{"compound": "Be₄Ga₂GeTe₆S", "space_group": "#186", "method": "ML-r2SCAN meta-GGA", "electronic permittivity by r2SCAN": 9.0}
{"compound": "Li₃PO₄ (lithium phosphate)", "space_group": "#31", "method": "ML-r2SCAN meta-GGA", "electronic permittivity by r2SCAN": 2.44}